Estimates, from a fitted model

Columns: ML-estimated lattice thermal conductivity [W/mK]; ML-estimated incompressibility [GPa]; ML-estimated melting point [K]
rhombohedral Sb2Te2.85Se0.15 (space group R-3m): 0.91 36.4 840
GdSbTe: 2.64 64 1800
La0.89Rh0.04Fe3.96Sb12.02: 1.48 91 1200
NbNiSb: 4.89 142 1600
Cu3Rb2Te4: 1.03 27.6 890
Fe2MnRh: 14.7 146 1600
Cs5Sb3Sn: 0.338 13.8 840
HfPSe: 7.6 108 1800
Bi2Mg2Sr: 4.03 36.5 1300
Al2Cd2Sb2Te4Ti: 1.31 32.9 1100
Ba2Sb2Sr: 1.08 26.8 1500
Nd0.85Fe3.95Cu0.05Sb12: 1.19 90 1200
Ce0.91Fe3.6Ti0.4Sb11.97 (space group Im-3): 1.42 90 1200
K2Te2Tl: 0.472 15.2 830
Ag3GeP7 (space group P21/m): 1.74 68 1000
SiZn3P7 (space group P21/m): 9.1 71 1300